Estimated by a model fitted to DFT

AlN, lithium–iron defect pair (Li_Al–Fe_Al) by surrogate HSE => binding energy (positive if they attract) (between neutral defects) 0.4 eV
molybdenite (MoS₂) (P6₃/mmc), hydrogen–cobalt defect pair (Hᵢ–Coᵢ) by ML-estimated HSE => binding energy (positive if they attract) (Co_i(+1) + H_i(-1) → Co_i–H_i(0)) 1.03 eV
monoclinic Ga₂O₃, phosphorus–carbon defect pair (P_O–C_Ga) by estimated HSE => binding energy (positive if they attract) (C_Ga(+1) + P_O(+3) → C_Ga–P_O(+4)) 1.58 eV
cassiterite (SnO₂), manganese–copper defect pair (Mnᵢ–Cu_Sn) by ML-HSE (remark: shallow levels aren't counted) => transition level above valence band (0/-1) 2.23 eV